Compound	Space group	System	Theory	Remark	Result
C18H14N2O4	P-1	-	ML-HSE06	-	predicted band gap 3.22 eV
Ca5 La1 Te6	C2/m	-	ML-r²SCAN+rVV10	-	bulk modulus 44.5 GPa
W impurity in Al at T = 750 K	-	-	ML-r2SCAN	-	free energy of segregation to grain boundaries -0.35 eV
Mn1 Na2 S6 Sn2	C2/m	(40-3) surface	ML-r2SCAN	-	surface energy 0.36 J/m2
ordered CdTe0.75Se0.25	Pmm2	Er substitutional on Cd (ErCd)	an ML model of the study of a defect (r²SCAN+rVV10, against HSE06's band edges, with one trapped carrier's self-interaction removed)	further charges may be stable	defect's formation energy in mid-gap, under the growth that favours it 0.93 eV
Si2BSb	I-42d	-	ML-r2SCAN	-	predicted band gap 0.00 eV
K1 Mg1 Sb1	P4/nmm	-	ML-r²SCAN+rVV10	without LO-TO splitting	highest zone-center phonon 268 cm-1
Ga4 La1 Ta2	I4/mmm	-	ML-r2SCAN	-	plasma frequency 3.72 eV